ML-r2SCAN gives the (112) face of monoclinic Ni₃Mn₄O₉ in C2/c an ionization energy of 5.07 eV.

ML-r2SCAN gives the interface between LaC₂ and AlGaN₂ (10-10) an energy per unit interface area of 0.81 J/m^2.

ML-HSE06 predicts that the (0001) face of rhombohedral ordered Hf₀.₅Zr₀.₅O₂ in R-3c (from the bulk band edges) has an ionization energy of 8.49 eV.

ML-r²SCAN and r²SCAN+rVV10 predicts that orthorhombic K₂O₃ in Cmc2₁ has an ε∞ of 2.50.

ML-r2SCAN predicts that orthorhombic Y₃LiZn in Cmcm has a G of 27.8 GPa.

ML-r²SCAN on a learned potential's paths predicts that interstitial barium (Baᵢ) diffusion in orthorhombic barium metaantimonate in Pmm2 (ion charge: 2, path: the easiest) has a migration barrier of 1.78 eV.

ML-r2SCAN gives a neutral O vacancy in Li2YPuO6 in R-3 (O-rich) a formation energy of 2.52 eV.

ML-r2SCAN gives the (112) face of tetragonal Fe₃Al₄Si in P4/mmm a specific surface energy of 1.57 J/m^2.

ML-r²SCAN and r²SCAN+rVV10 predicts that RbKNa2Se2 in P4mm has an ε∞ of 3.55.

ML-r²SCAN on a learned potential's paths predicts that Ag migration by the interstitial mechanism in Ag2TiS3 in Cmc21 (charge: 1, path: the easiest) has a migration barrier of 0.08 eV.

ML-r²SCAN+rVV10 predicts that Sb₂₂Ge₁₈Pb₄₆Se₁₄ glass (remark: a learned potential made the glass) has a mass density (ρ) of 7.23 g cm⁻³.

an ML model of a learned potential gives Al₁₇Sb₂₅Te₄₈O₁₀ glass a mass density (ρ) of 5.18 g cm⁻³.

ML-r²SCAN+rVV10 with HSE06 band edges gives a cubic LaSn₃ (110)/t-ZrO₂ (001) stack (remark: this method failed a lab check) an n-type Schottky barrier height of 0.89 eV.

ML-r²SCAN with HSE06 band edges gives RhTe on SiGe(110) (remark: this method failed a lab check) an n-type Schottky barrier height of 0.74 eV.

an ML model of the study of adsorption in HSE06 (starting from r²SCAN+rVV10's structures) predicts that the (101) surface of BaSc4Ge4Te2Se10 in P212121 has a S adsorption energy (HSE06) of -0.70 eV.

ML-HSE06 predicts that monoclinic Ca₄HfZrRuO₁₂ in P2₁ has an estimated band gap Eg of 1.53 eV.

ML-r²SCAN+rVV10 predicts that Cr (110) deposited on MgCO₃ (10−14) (calcite type) (remark: this method failed a lab check) has an interfacial work of separation of 0.80 J/m^2.

ML-HSE06 gives trigonal Mg₃AsSb in P3m1 an ε∞ of 10.4.

ML-r2SCAN gives the (111) face of cubic La₃Th in Pm-3m a N adsorption energy (r2SCAN) of -2.80 eV.

ML-r2SCAN predicts that monoclinic Mo₃In₂S₂ in Cm has a ΔHf of -0.37 eV atom⁻¹.

ML-r²SCAN+rVV10 gives tetragonal VRu₂Te₂Se in P4mm a ΔHf of -0.33 eV atom⁻¹.

ML-HSE06 predicts that Ba2CdTe2S in I-4m2 has an estimated band gap Eg of 2.10 eV.

ML-r2SCAN predicts that PtZr3O8 in Cmmm (temperature: 300) has an isotropic average of the lattice thermal conductivity tensor at 300 K without isotopic disorder (phonon Boltzmann equation, r2SCAN meta-GGA) of 18.2 W m⁻¹ K⁻¹.

ML-HSE06 + spin-orbit coupling predicts that the In₀.₁₈₇₅Al₀.₈₁₂₅N–In₀.₂₅Al₀.₇₅N heterointerface, (0001) orientation, at the in-plane lattice constant of Al₀.₃₁₂₅Ga₀.₆₈₇₅N (remark: this method failed a lab check) has an Ev(In₀.₁₈₇₅Al₀.₈₁₂₅N) - Ev(In₀.₂₅Al₀.₇₅N) of -0.16 eV.